# Surrogate-model predictions for real and hypothetical materials

crystal	space group	case	functional	remark	result
Pd6AuZn	C2/m	-	ML-r2SCAN	-	bulk modulus 176 GPa
amorphous Ga0.7Nb0.3O1.8/4H-SiC	-	-	ML-r²SCAN with hybrid band edges	a learned potential made the glass; this method failed a lab check	electron barrier -0.1 eV
CaAs2O6	P-31m	Sb on O's site, in the growth that favours it most	ML-r²SCAN with HSE06 band edges	further charges may be stable	formation energy with Fermi level in mid gap 5.8 eV
Nb2SiTe2	R-3m	-	ML-r2SCAN	-	shear modulus 21 GPa